Machine-learning estimates for materials that may not exist (not first-principles results).

Al₂SbP (P4̄m2), migration of the Al vacancy, ion charge: 3, path: the easiest by ML-HSE06 on a learned potential's paths -> migration energy barrier 1.3 eV
GaCu2SnAu6 (P-6m2) by ML-r2SCAN -> Drude plasma frequency 6.2 eV
FrBrF₄ (Immm) by ML-r2SCAN -> enthalpy of formation -1.7 eV/atom
Re6Si9Ni3Pd (P-3m1), (01-13) surface by ML-r²SCAN+rVV10 -> work function Φ 5.0 eV
AlTa–a-HfSiO₄ interface by ML-r2SCAN (remark: a learned potential made the glass) -> unrelaxed work of separation 1.3 J/m²
B₂HfN₅ (Fddd), neutral missing B atom, B-rich by ML-r²SCAN+U -> E_f 5.0 eV
Cd₂ZnBr₆ (P2₁/c) by ML-r2SCAN -> predicted Eg 3.3 eV
(111)-oriented TlI-type thallium bromide surface by ML-r²SCAN+rVV10 -> specific surface energy 0.3 J/m²
(010)-oriented K₂NaGaAs₂ surface (Ibam) by an ML model of the study of adsorption in HSE06 (starting from r²SCAN's structures) -> energy of adsorption of OH from the Heyd–Scuseria–Ernzerhof (HSE06) functional 0.5 eV
Li₆Y₄Al₃In₂B₁₀ (Cmmm) by ML-r2SCAN -> predicted Eg 0.0 eV
(010)-oriented LaPd₄Au surface (Cmmm) by ML-RPBE -> adsorption energy of atomic oxygen at the GGA-RPBE level -0.2 eV
Al₂TeSe (Pmma) by ML-HSE06+D3 -> predicted Eg 1.4 eV
MnCu₃Al₄ (P4/mmm) by ML-r2SCAN -> enthalpy of formation -0.2 eV/atom
Zr₆MoTe₂ (P6̄2m), pair of Mo_Te and Te_Mo antisite defects, charge: 0 by ML-r2SCAN -> close anti-site pair energy 1.6 eV
Sr5Al6Te4Se10 (Cmce), at 300 K by ML-r²SCAN+rVV10 -> isotopically pure κph 0.6 W/mK
AuBr homobilayer by ML-r²SCAN+rVV10 (remark: this method failed a lab check) -> work of separation W_sep 0.25 J/m²
a-Si–C (89 at.% Si and 11 at.% C, mass density 2.257 g cm⁻³) by ML-r²SCAN+rVV10 (remark: a learned potential made the glass) -> elastic modulus (E) 120 GPa
Mg₂HgCdS₄ (I4̄2m) by ML-r2SCAN -> ε_elec from r2SCAN 5.0
Hf₃Pd–a-HfO₂ interface by ML-r2SCAN (remark: a learned potential made the glass; this method failed a lab check) -> EWF 3.5 eV
Rb₂Cd₅As₄ (Cmcm) by ML-r2SCAN -> shear elastic modulus 21 GPa
AgAsSe3 (P212121) by ML-r²SCAN+rVV10 -> shear elastic modulus 9 GPa
YAs on a SiGe(100) substrate by ML-r²SCAN with HSE06 band edges (remark: this method failed a lab check) -> Schottky barrier to the conduction band 0.5 eV
Os₃Hf–a-ZrO₂ interface by ML-r2SCAN (remark: a learned potential made the glass; this method failed a lab check) -> EWF 4.1 eV
Fe₃Si on an InGaP₂(001) substrate by ML-r2SCAN -> interface energy per unit area 1.6 J/m²